{"compound": "Ge(SeO3)2", "space_group": "P21/c", "system": "N on O's site, in the growth that favours it most", "method": "ML-r2SCAN with HSE06 band edges", "remark": "further charges may be stable", "formation energy E_f of the defect with charge 0 for a Fermi level at the top of the valence band [eV]": 4.14}
{"compound": "H14SiC4N2F6", "space_group": "P-1", "system": "native F interstitial, in the growth that favours it most", "method": "ML-r2SCAN with HSE06 band edges", "remark": "further charges may be stable", "formation energy E_f of the defect with charge 0 for a Fermi level at the top of the valence band [eV]": 2.21}